Machine-learning estimates, not calculations

* bixbyite indium(III) oxide, migration of the ruthenium interstitial, +3 charge state: ML-estimated r²SCAN migration barrier 1.73 eV
* Si (Fd-3m), Zr migration by the interstitial mechanism, diamond-cubic, charge 0: ML-estimated r²SCAN migration barrier 2.22 eV
* bulk 2H-tungsten diselenide, migration of the platinum interstitial, neutral: estimated HSE06 migration barrier 1.26 eV
* ordered zinc-blende Si₀.₅Ge₀.₅, migration of the zinc interstitial, +1 charge state: estimated r²SCAN migration barrier 0.47 eV